Machine-learning estimates, not calculations

formula & space group & case & theory & remark & result \\
\hline
La2O3 & P-3m1 & Ni migration by the interstitial mechanism, hexagonal, charge +1 & estimated r2SCAN & - & hopping barrier for long-range diffusion 0.66 eV \\
4H-SiC & - & Cl_Si-Si_C complex & estimated HSE06 & - & binding energy (positive if they attract) (Cl_Si(-1) + Si_C(0) → Cl_Si–Si_C(-1)) 1.76 eV \\
monoclinic ZrO2 & - & H_i-Na_i complex & estimated HSE06 & - & charge-conserving binding energy for H_i(+1) + Na_i(+1) → H_i–Na_i(+2) -0.04 eV \\
quartz (SiO2) & P3221 & 1NN complex of an interstitial H atom with Al substituting for Si & surrogate HSE06 & - & Fermi-level-dependent binding energy at mid-gap 1.68 eV \\
TiC & Fm-3m & Re migration by the vacancy mechanism, rock-salt, on Ti's site, paired with a vacancy of Ti & estimated r2SCAN & - & hopping barrier for long-range diffusion 5.31 eV \\
rhombohedral LaAlO3 & - & mobile interstitial Y [+3] & estimated HSE06 & - & migration enthalpy 1.98 eV \\
wurtzite AlN & P63mc & S on N's site next to interstitial K & surrogate HSE06 & - & binding energy (positive if they attract) (S_N(0) + K_i(+1) → S_N–K_i(+1)) 0.18 eV \\
zincite (ZnO) & - & nitrogen replacing an oxygen atom next to strontium in place of one zinc atom & ML-estimated HSE06 & shallow levels aren't counted & thermodynamic +4/+3 level above the valence band 0.05 eV \\
TaN & P-6m2 & substitutional Ge on the N sublattice diffusing with a N vacancy, WC-type & ML-predicted r2SCAN & - & migration barrier 5.09 eV \\
anatase (TiO2) & - & nearest-neighbor pair of a potassium atom occupying a titanium site and calcium substituting for titanium & estimated HSE06 & - & energy gain upon Ca_Ti(0) + K_Ti(-1) → Ca_Ti–K_Ti(-1) 0.96 eV \\
diamond-cubic Ge & - & single As atom replacing Ge in the first coordination shell of interstitial K & ML-estimated HSE06 & - & fixed-charge binding energy (q = 0) 0.11 eV \\
cubic BN & - & first-neighbour pair formed by the Si-on-N substitution and a single Zn atom replacing B & ML-HSE06 & - & binding energy evaluated at mid-gap -0.43 eV \\
bixbyite Y2O3 & - & nearest-neighbor pair of a Mn_i interstitial and Zr in place of one Y atom & ML-estimated HSE06 & - & binding energy of the complex formed via Zr_Y(+1) + Mn_i(-1) → Zr_Y–Mn_i(0) 0.73 eV \\
bulk 2H-MoS2 & - & Br_S-F_S pair & surrogate HSE06 & - & energy released by the reaction Br_S(+1) + F_S(0) → Br_S–F_S(+1) 0.14 eV \\
2H-WSe2 & P63/mmc & B on W's site next to Li on W's site & ML-estimated HSE06 & shallow levels aren't counted & thermodynamic charge transition level (-1/-2) from the valence band 0.75 eV \\
AlAs & F-43m & Zr migration by the interstitial mechanism, zinc-blende, charge +4 & ML-estimated HSE06 & - & migration enthalpy 2.19 eV \\
bixbyite Sc2O3 & - & S on O's site next to interstitial Co & ML-HSE06 & shallow levels aren't counted & (+2/+1) level measured from the valence band maximum 2.81 eV \\
monoclinic HfO2 & - & Lu on Hf's site next to Sn on Hf's site & ML-estimated HSE06 & shallow levels aren't counted & E(-1/-3) − E_VBM 4.73 eV \\
Si & - & substitutional As complexed with the vanadium interstitial & ML-estimated HSE06 hybrid DFT & shallow levels aren't counted & donor level (+1/0) above E$_{v}$ 0.82 eV \\
SiGe, ordered as zinc blende (the real alloy is random) & - & Mg_Si substitution next to a C atom at an interstitial site & ML-estimated HSE06 & - & stabilization energy of the pair in Mg_Si(0) + C_i(+1) → Mg_Si–C_i(+1) 1.18 eV \\
Hf0.5Zr0.5O2 in hafnia's polar orthorhombic form, with Hf and Zr in alternate (001) planes & - & Ta_Hf substitution paired with interstitial cobalt & ML-HSE06 & - & binding energy of the -1 complex 0.64 eV \\
HfSiO4 & I41/amd & Zr substituting for Hf next to a Mn atom at an interstitial site & ML-predicted HSE06 & shallow levels aren't counted & 0/-1 ionization level above the VBM 5.57 eV \\
sphalerite ZnSe & - & Mo on Zn's site next to P on Zn's site & ML-HSE06 & - & binding energy of the pair in charge state +3 -0.55 eV \\
cubic CaF2 & - & complex formed by calcium-site gallium and the vanadium interstitial & ML-predicted HSE06 hybrid DFT & shallow levels aren't counted & trap level Et − Ev (2+/1+) 6.34 eV \\
β-Si3N4 & - & Fe_i interstitial beside substitutional Ge on the Si sublattice & ML-estimated HSE06 & - & stabilization energy of the pair in Ge_Si(0) + Fe_i(+2) → Ge_Si–Fe_i(+2) 0.13 eV \\
tetragonal rutile SnO2 & - & complex of a Ca atom occupying a Sn site and a Li atom occupying a Sn site & surrogate HSE06 & shallow levels aren't counted & transition level above valence band (-2/-3) 2.11 eV \\
Au & Fm-3m & Re_Au with a neighbouring V_Au, fcc & estimated r2SCAN & - & migration barrier 1.31 eV \\
alpha-SnO & P4/nmm & vacancy left by a missing Sn atom as a nearest neighbour of a single Ge atom replacing Sn & ML-HSE06 & - & complex binding energy, Ge_Sn(0) + v_Sn(-2) + h⁺ → Ge_Sn–v_Sn(-1) 0.24 eV \\
α-Al2O3 & - & single Cr interstitial adjacent to one N atom in an interstitial position & estimated HSE06 & - & binding energy of the +3 complex 0.33 eV \\
diamond & - & 1NN complex of a single O interstitial with B substituting for C & ML-estimated HSE06 & shallow levels aren't counted & transition level above valence band (0/-1) 1.14 eV \\
2H-S$_{2}$W & - & vanadium interstitial neighboring a Ta-on-W substitution & ML-predicted hybrid DFT (HSE06) & - & E$_{bind}$ (neutral pair from neutral constituents, isolated defects minus complex) 1.93 eV \\
β-Ga2O3 & - & nearest-neighbor pair of an extra, interstitial Ni atom and C on the O site & surrogate HSE06 & - & binding energy (positive if they attract) (Fermi level at the conduction band's bottom) 0.96 eV \\